Estimated by a model fitted to DFT

estimated HSE06 gives the Li_Zr-P_O complex in monoclinic ZrO2 (space group P21/c) a stabilization energy of the pair in Li_Zr(-1) + P_O(+7) → Li_Zr–P_O(+6) of 4.95 eV.
ML-predicted HSE06 predicts that a nearest-neighbor pair of Y on the Ga site and Mg in place of one Ga atom in zinc-blende GaP has a fixed-charge binding energy (q = -1) of 0 eV.